# Predictions of a model fitted to DFT (not first-principles results)

When the AlGaSb (87.5% Al)–CdMgS (62.5% Cd) heterointerface, strained to InAs (001) is calculated with ML-HSE06+SOC (remark: this method failed a lab check), the electron barrier from Al0.875Ga0.125Sb into Cd0.625Mg0.375S is -0.86 eV.
When the In0.3125Ga0.6875As0.4375P0.5625–AlGaAs (50% Al) heterointerface, strained to GaAs (001) is calculated with ML-HSE06+SOC (remark: this method failed a lab check), the electron barrier from In0.3125Ga0.6875As0.4375P0.5625 into Al0.5Ga0.5As is 0.35 eV.
When the Hg0.375Zn0.625S0.3125Se0.6875–InAlAs (43.75% In) heterointerface, strained to InP (001) is calculated with ML-HSE06+SOC (remark: this method failed a lab check), the electron barrier from Hg0.375Zn0.625S0.3125Se0.6875 into In0.4375Al0.5625As is 0.71 eV.
When the In0.6875Ga0.3125As0.25P0.75–InGaAs (43.75% In) heterointerface, strained to GaAs0.3125Sb0.6875 (001) is calculated with ML-HSE06+SOC (remark: this method failed a lab check), the electron barrier from In0.6875Ga0.3125As0.25P0.75 into In0.4375Ga0.5625As is -0.26 eV.
We ran ML-HSE06+SOC on the SiGe (87.5% Ge)–AlGaAs (37.5% Al) heterointerface, strained to Si (001) (remark: this method failed a lab check) and found that its electron barrier from Si0.125Ge0.875 into Al0.375Ga0.625As is 0.10 eV.
We ran ML-HSE06+SOC on GaP/Al0.25Ga0.75As0.9375Sb0.0625 on GaAs0.625Sb0.375(001) (remark: this method failed a lab check) and found that its electron barrier from GaP into Al0.25Ga0.75As0.9375Sb0.0625 is 0.12 eV.
We ran ML-HSE06+SOC on Si0.75Ge0.1875Sn0.0625/In0.3125Ga0.6875P0.9375Sb0.0625 on Si0.25Ge0.75(110) (remark: this method failed a lab check) and found that its electron barrier from Si0.75Ge0.1875Sn0.0625 into In0.3125Ga0.6875P0.9375Sb0.0625 is 0.44 eV.
We ran ML-HSE06+SOC on Zn0.3125Cd0.6875Se/In0.25Ga0.75Sb on Zn0.25Cd0.75Se(001) (remark: this method failed a lab check) and found that its electron barrier from Zn0.3125Cd0.6875Se into In0.25Ga0.75Sb is 0.52 eV.
When the GeSn (6.25% Sn)–In0.0625Al0.625Ga0.3125As heterointerface, strained to GaAs (001) is calculated with ML-HSE06+SOC (remark: this method failed a lab check), the electron barrier from Ge0.9375Sn0.0625 into In0.0625Al0.625Ga0.3125As is 0.28 eV.
When the AlAsSb (93.75% Sb)–In0.625Al0.0625Ga0.3125As heterointerface, strained to GaSb (001) is calculated with ML-HSE06+SOC (remark: this method failed a lab check), the electron barrier from AlAs0.0625Sb0.9375 into In0.625Al0.0625Ga0.3125As is -1.29 eV.
When the AlGaSb (18.75% Al)–In0.875Ga0.125As0.875Sb0.125 heterointerface, strained to GaSb (001) is calculated with ML-HSE06+SOC (remark: this method failed a lab check), the electron barrier from Al0.1875Ga0.8125Sb into In0.875Ga0.125As0.875Sb0.125 is -1.02 eV.
We ran ML-HSE06+SOC on the Si0.78125Ge0.125Sn0.09375–Al0.75Ga0.25As0.625P0.375 heterointerface, strained to Si0.25Ge0.75 (001) (remark: this method failed a lab check) and found that its electron barrier from Si0.78125Ge0.125Sn0.09375 into Al0.75Ga0.25As0.625P0.375 is 0.24 eV.
When the GaSb–InAlP (18.75% In) heterointerface, strained to GaAs (001) is calculated with ML-HSE06+SOC (remark: this method failed a lab check), the electron barrier from GaSb into In0.1875Al0.8125P is -0.26 eV.
When Al0.8125Ga0.1875N/In0.125Ga0.875N on AlN(0001) is calculated with ML-HSE06+SOC (remark: this method failed a lab check), the electron barrier from Al0.8125Ga0.1875N into In0.125Ga0.875N is -1.46 eV.
We ran ML-HSE06+SOC on the Si–In0.375Al0.1875Ga0.4375As0.5P0.5 heterointerface, strained to Si0.40625Ge0.59375 (001) (remark: this method failed a lab check) and found that its electron barrier from Si into In0.375Al0.1875Ga0.4375As0.5P0.5 is 0.67 eV.
When the GaN–MgZnO (31.25% Mg) heterointerface, strained to GaN (0001) is calculated with ML-HSE06+SOC (remark: this method failed a lab check), the electron barrier from GaN into Mg0.3125Zn0.6875O is 0.05 eV.
We ran ML-HSE06+SOC on GaSb/In0.5Al0.5Sb on In0.625Al0.375As(001) (remark: this method failed a lab check) and found that its electron barrier from GaSb into In0.5Al0.5Sb is -0.01 eV.
When the ZnTe–In0.875Ga0.125As0.6875P0.3125 heterointerface, strained to GaSb (001) is calculated with ML-HSE06+SOC (remark: this method failed a lab check), the electron barrier from ZnTe into In0.875Ga0.125As0.6875P0.3125 is -1.42 eV.
We ran ML-HSE06+SOC on In0.5Ga0.5As/In0.3125Ga0.6875As0.5Sb0.5 on AlP0.5625Sb0.4375(001) (remark: this method failed a lab check) and found that its electron barrier from In0.5Ga0.5As into In0.3125Ga0.6875As0.5Sb0.5 is 0.33 eV.
We ran ML-HSE06+SOC on the GaAsSb (93.75% Sb)–In0.8125Ga0.1875As0.6875P0.3125 heterointerface, strained to In0.875Al0.125As (001) (remark: this method failed a lab check) and found that its electron barrier from GaAs0.0625Sb0.9375 into In0.8125Ga0.1875As0.6875P0.3125 is -0.70 eV.
We ran ML-HSE06+SOC on the InAsSb (6.25% Sb)–In0.8125Al0.1875As0.875P0.125 heterointerface, strained to In0.75Al0.25As (001) (remark: this method failed a lab check) and found that its electron barrier from InAs0.9375Sb0.0625 into In0.8125Al0.1875As0.875P0.125 is 0.32 eV.
We ran ML-HSE06+SOC on the InGaAs (37.5% In)–AlGaAs (31.25% Al) heterointerface, strained to InP (110) (remark: this method failed a lab check) and found that its electron barrier from In0.375Ga0.625As into Al0.3125Ga0.6875As is 0.33 eV.
When the InGaAs (68.75% In)–Al0.75Ga0.25As0.4375Sb0.5625 heterointerface, strained to InP (001) is calculated with ML-HSE06+SOC (remark: this method failed a lab check), the electron barrier from In0.6875Ga0.3125As into Al0.75Ga0.25As0.4375Sb0.5625 is 1.11 eV.
When GaSb/MgSe0.75Te0.25 on InAs(001) is calculated with ML-HSE06+SOC (remark: this method failed a lab check), the electron barrier from GaSb into MgSe0.75Te0.25 is 0.34 eV.
When the InAs–InAlAs (6.25% In) heterointerface, strained to GaSb (001) is calculated with ML-HSE06+SOC (remark: this method failed a lab check), the electron barrier from InAs into In0.0625Al0.9375As is 0.86 eV.
We ran ML-HSE06+SOC on the Hg0.25Zn0.5625Cd0.1875S0.5625Se0.25Te0.1875–SiGe (3.125% Ge) heterointerface, strained to Si0.625Ge0.375 (001) (remark: this method failed a lab check) and found that its electron barrier from Hg0.25Zn0.5625Cd0.1875S0.5625Se0.25Te0.1875 into Si0.96875Ge0.03125 is 0.01 eV.
When In0.6875Ga0.3125As/InAs0.5Sb0.5 on In0.75Al0.25As(001) is calculated with ML-HSE06+SOC (remark: this method failed a lab check), the electron barrier from In0.6875Ga0.3125As into InAs0.5Sb0.5 is 0.26 eV.
When the MgSeTe (93.75% Te)–Zn0.25Cd0.4375Mg0.3125Te heterointerface, strained to CdTe (110) is calculated with ML-HSE06+SOC (remark: this method failed a lab check), the electron barrier from MgSe0.0625Te0.9375 into Zn0.25Cd0.4375Mg0.3125Te is -0.56 eV.
When the Mg0.25Zn0.75S0.1875Se0.8125–GaAsP (25% P) heterointerface, strained to GaAs (110) is calculated with ML-HSE06+SOC (remark: this method failed a lab check), the electron barrier from Mg0.25Zn0.75S0.1875Se0.8125 into GaAs0.75P0.25 is -0.03 eV.
When the ZnCdSe (50% Zn)–In0.875Al0.0625Ga0.0625As heterointerface, strained to AlAs0.25Sb0.75 (110) is calculated with ML-HSE06+SOC (remark: this method failed a lab check), the electron barrier from Zn0.5Cd0.5Se into In0.875Al0.0625Ga0.0625As is -0.28 eV.
We ran ML-HSE06+SOC on the GaAsP (56.25% P)–AlAs0.3125P0.625Sb0.0625 heterointerface, strained to AlAs (001) (remark: this method failed a lab check) and found that its electron barrier from GaAs0.4375P0.5625 into AlAs0.3125P0.625Sb0.0625 is -0.41 eV.
When the In0.1875Ga0.8125As0.6875Sb0.3125–In0.3125Al0.6875As0.8125Sb0.1875 heterointerface, strained to InP (001) is calculated with ML-HSE06+SOC (remark: this method failed a lab check), the electron barrier from In0.1875Ga0.8125As0.6875Sb0.3125 into In0.3125Al0.6875As0.8125Sb0.1875 is 0.54 eV.